Surrogate-model predictions for possibly hypothetical materials (not simulated directly).

| Compound | Symmetry | Theory | Δn(589 nm) |
|---|---|---|---|
| CsPuSnTe3 | P21/m | ML-r²SCAN+rVV10 shifted to the HSE06 gap | 0.71 |